Estimated by a model fitted to DFT

surrogate HSE06 predicts that Fe on B's site next to a vacancy of B in bulk hexagonal BN has a binding energy evaluated at mid-gap of 2.15 eV.
ML-estimated r2SCAN predicts that C on interstitial sites carrying total charge 0 in ZrO2 in P21/c (monoclinic) has a kinetic barrier to long-range diffusion of 2.18 eV.
estimated HSE06 predicts that a vacancy on the Ge sublattice directly beside substitutional Lu on the Ge site in quartz-type GeO2 (remark: shallow levels aren't counted) has a ε(-3/-5) referenced to the valence band edge of 5.44 eV.
ML-estimated HSE06 gives interstitial Co atoms with charge 0 in 4H-SiC a diffusion barrier of 1.5 eV.
estimated HSE06 gives the Cl_Si-Pd_Si pair in silicon a complex binding energy with E_F at mid-gap of 1.96 eV.
ML-predicted HSE06 gives the C_La-N_O pair in hexagonal La2O3 in P-3m1 a pair binding energy (C_La(+1) + N_O(+7) → C_La–N_O(+8)) of 1.64 eV.
surrogate HSE06 gives a complex of a Cr_i interstitial and a Mn_i interstitial in baddeleyite-type HfO2 a charge-conserving binding energy for Cr_i(+3) + Mn_i(+3) → Cr_i–Mn_i(+6) of -1.42 eV.
ML-estimated HSE06 predicts that the I_O-N_O pair in anatase TiO2 has a defect-pair binding energy for I_O(+1) + N_O(-1) → I_O–N_O(0) of 0.09 eV.
ML-HSE06 predicts that the Ta_Hf-F_i pair in HfZrO4 in Pc (an ordered alloy) (remark: shallow levels aren't counted) has a E(-2/-4) − E_VBM of 5.22 eV.
ML-predicted HSE06 gives the Nb_Al-Na_i complex in corundum (Al2O3) (remark: shallow levels aren't counted) an energy of the -1/-2 transition above the valence band top of 7.87 eV.
estimated HSE06 predicts that W at a site normally held by Si with Al on the Si sublattice as its nearest neighbour in HfSiO4 in I41/amd has an association energy for Al_Si(-1) + W_Si(+2) → Al_Si–W_Si(+1) of 0.61 eV.
estimated HSE06 predicts that the Na_Sn substitutional defect adjacent to the Cu-on-Sn substitution in cassiterite (SnO2) (remark: shallow levels aren't counted) has a transition level above valence band (-3/-4) of 2.37 eV.
ML-predicted r2SCAN predicts that the Sb_Ta-V_Ta pair in Ta (bcc) has a kinetic barrier to long-range diffusion of 1.03 eV.
ML-estimated HSE06 hybrid DFT predicts that a pair made of selenium on the arsenic site and interstitial vanadium in zinc blende GaAs has a binding energy (positive if they attract) (Se_As(+1) + vanadium_i(0) → Se_As–vanadium_i(+1)) of 0.16 eV.
ML-predicted r2SCAN predicts that W atom at an interstitial site with charge +6 in rhombohedral LaAlO3 has a migration barrier of 3.77 eV.
surrogate HSE06 gives a complex of Cu at a site normally held by Zn and Mg at a site normally held by Zn at nearest-neighbour separation in cubic ZnS a binding energy (positive if they attract) (Cu_Zn(0) + Mg_Zn(0) → Cu_Zn–Mg_Zn(0)) of 0.1 eV.